MnPtO₃ (R3c, rhombohedral); ML-HSE06; predicted band gap 1.78 eV
TlIn₂PaCl₈ (P2/m, monoclinic); ML-HSE06; predicted band gap 1.82 eV
Tl₄O(001) surface (Cmce, orthorhombic); ML-r²SCAN+rVV10; work function 3.76 eV
Pt₂Sn₅(001) surface (I4/mmm, tetragonal); ML-RPBE; adsorption energy of S by RPBE 0.08 eV
Co₂AuTi₄(0001) surface (R-3m, rhombohedral); ML-RPBE; adsorption energy of CH3 by RPBE 0.29 eV
Mg₄ZnSe₅ (R3m, rhombohedral), selenium-site vacancy, at the allowed chemical potentials that minimize its formation energy; ML-r²SCAN with HSE06 band edges (remark: further charges may be stable); formation energy with Fermi level in mid gap 2.00 eV
spinel MgSc₂S₄ (100) on fluorite CaF₂ (111); ML-r²SCAN+rVV10 with HSE06 band edges; valence offset (film less substrate) 3.82 eV
a-Ta₀.₈Hf₀.₂O₂.₀₆N₀.₂₃ deposited on 4H-SiC; ML-r²SCAN with hybrid band edges (remark: a learned potential made the glass; this method failed a lab check); electron barrier 0.17 eV
Rb₂PdF₆ (P6₃mc, hexagonal); ML-r2SCAN (remark: without LO-TO splitting); top optical phonon 605 cm⁻¹
Ag₂ScTe₃(40-1) surface (C2/m, monoclinic); ML-r²SCAN+rVV10; work function 5.38 eV
Bi(0001) on TiSi2(001) (C49 structure); ML-r²SCAN+rVV10 (remark: this method failed a lab check); work of separation 0.81 J/m²
Cu₂Ni₂SeS₃ (C2, monoclinic); ML-r²SCAN+rVV10; energy of formation -0.30 eV per atom
Ga₃S₄(0001) surface (R-3m, rhombohedral); ML-rev-vdW-DF2; work function 5.42 eV
Ga₀.₁₂₅Al₀.₈₇₅Sb/In₀.₅₆₂₅Ga₀.₄₃₇₅As₀.₁₂₅Sb₀.₈₇₅ interface on a (001) InAs₀.₄₃₇₅Sb₀.₅₆₂₅ substrate; ML-HSE06 with spin–orbit coupling (remark: this method failed a lab check); hole barrier from the first layer into the second -0.27 eV
BaCa3Zr4O12 (P4/mmm); ML-r2SCAN; shear modulus 94 GPa
orthorhombic Li₂PdO₂ (001) on hexagonal CuI (10-10); ML-r²SCAN+rVV10 with HSE06 band edges; valence offset (film less substrate) -0.63 eV
a-Ge₂₇Si₂₀Te₃₄P₁₉; ML-r2SCAN (remark: a learned potential made the glass); static dielectric constant 20.0
SrNiSi(210) surface (Pnma, orthorhombic); ML-RPBE; adsorption energy of H2O by RPBE -0.58 eV
YLa deposited on a-HfO₂; ML-r2SCAN (remark: a learned potential made the glass); unrelaxed work of separation 3.44 J/m²
a-Si₀.₇₅La₀.₁₅Ba₀.₁O₀.₆₆₁N₀.₇₇₆; ML-r²SCAN+rVV10 (remark: a learned potential made the glass); Young's modulus 115 GPa
Sc₂WN₄ (P2/c, monoclinic); ML-r2SCAN; shear modulus 94 GPa
LiY7Ge2Te2 (P-3m1); ML-r2SCAN; resistivity at 300 K 103 μΩ cm
Tl₄La₃CeSe₈ (R-3m, rhombohedral); ML-r²SCAN+rVV10; mean electron mass 9.9 electron masses
Rb₂Zn₅P₄ (Cmcm, orthorhombic); ML-r2SCAN; mean lattice thermal conductivity with one isotope of each element at 300 K by the Boltzmann equation in r2SCAN 2.09 W/(m K)
LaInO₃/BaTi₀.₂₅Hf₀.₇₅O₃ interface on a (001) SrZr₀.₇₅Sn₀.₂₅O₃ substrate; an ML model of a dielectric-dependent hybrid with spin–orbit coupling (remark: this method failed a lab check); electron barrier from the first layer into the second -0.71 eV
amorphous Fe₅₈Nb₉Ni₁₈B₁₅ alloy; ML-r2SCAN (remark: a learned potential made the glass; the modulus is about 15% above a fully relaxed glass's); Young's modulus 154 GPa
GaBa₂O₅(01-1) surface (P-1, triclinic), from the bulk band edges; ML-r2SCAN; ionization potential 4.65 eV
MnRu₃Si₄ (P1, triclinic); ML-r2SCAN; predicted band gap 0.00 eV
amorphous 68.9TiO₂–20SiO₂–7.8La₂O₃–3.3Ta₂O₅ (mol%); ML-r2SCAN (remark: a learned potential made the glass); formation energy -3.02 eV/atom
Cd₅Te₄Se (I-4, tetragonal), temperature: 300; ML-r²SCAN+rVV10; mean lattice thermal conductivity with one isotope of each element at 300 K by the Boltzmann equation in r2SCAN 3.8 W/(m K)
Ba2In6Te2Se15 (Pna21); ML-r²SCAN+rVV10; hole mass 2.87 m_e
ScMo₂O₆ (P2₁/c, monoclinic), pair of Sc_Mo and Mo_Sc antisite defects, charge: 0; ML-r2SCAN; energy to exchange two nearby atoms 0.93 eV